Estimated by a model fitted to DFT

[surrogate HSE06] c-boron nitride, Sn_B–O_N center: E_b for Fermi level at the valence band maximum (energy cost of separating the pair) = -0.72 eV
[ML-HSE06] zinc(II) oxide (ZnO), Na_Zn–Lu_Zn center: E_b for (Lu_Zn–Na_Zn)× formed from Lu_Zn• + Na_Zn′ (energy cost of separating the pair) = 0.51 eV
[ML-estimated HSE06] monoclinic HfO2 (P21/c), N on O's site next to interstitial Cr: E_b for (N_O–Cr_i)••••••• formed from N_O•••• + Cr_i••• (energy cost of separating the pair) = -1.8 eV
[estimated HSE06] cubic Y2O3 (Ia-3), C on O's site next to S on O's site (remark: shallow levels aren't counted): charge-state transition level (+1/0) referenced to the VBM = 3.29 eV
[ML-estimated HSE06] β-trisilicon tetranitride, Lu_Si–Ca_Si center: E_b for neutral pair from neutral constituents (energy cost of separating the pair) = 1.02 eV
[estimated r2SCAN] YOF (R-3m), Cd migration by the interstitial mechanism, rhombohedral, charge +2: migration barrier = 1.53 eV
[ML-estimated HSE06] rutile SnO2 (P42/mnm), F on O's site next to W on Sn's site: E_b for (F_O–W_Sn)•• formed from F_O• + W_Sn• (energy cost of separating the pair) = -0.34 eV
[estimated HSE06] antiferrodistortive strontium titanium oxide, Re_Sr–Be_Sr center: E_b for (Be_Sr–Re_Sr)••••• formed from Be_Sr• + Re_Sr•••• (energy cost of separating the pair) = 0.22 eV
[ML-HSE06] diamond cubic Si (Fd-3m), interstitial Cl next to interstitial Ni: E_b for Fermi level at the valence band maximum (energy cost of separating the pair) = 0.27 eV
[ML-HSE06] germanium (Ge), V_Ge–Mg_Ge center (remark: shallow levels aren't counted): charge-state transition level (-1/-2) referenced to the VBM = 0.26 eV
[surrogate HSE06] theta-aluminium oxide, Sn_Al–Se_O center (remark: shallow levels aren't counted): charge-state transition level (+2/+1) referenced to the VBM = 0.63 eV
[surrogate HSE06] monoclinic hafnium zirconate (HfZrO4) (Pc), P_Hf–Na_Hf center, ordered arrangement of the alloy atoms (remark: shallow levels aren't counted): charge-state transition level (-4/-6) under the CBM = 0.17 eV
[ML-HSE06] LiTaO3 (R3c), Ga migration by the interstitial mechanism, rhombohedral, charge +3: migration barrier = 1.96 eV
[estimated HSE06] β-gallia, Cl_i–Li_Ga center: E_b for Fermi level at the host's own trapped hole's level (energy cost of separating the pair) = 1.33 eV
[ML-predicted HSE06] zinc-blende InP (F-43m), S on P's site next to Sr on In's site: E_b for neutral pair from neutral constituents (energy cost of separating the pair) = 2 eV
[surrogate HSE06] gallium(III) antimonide (GaSb), Si_Sb–Mn_Ga center (remark: shallow levels aren't counted): charge-state transition level (0/-1) under the CBM = 0.75 eV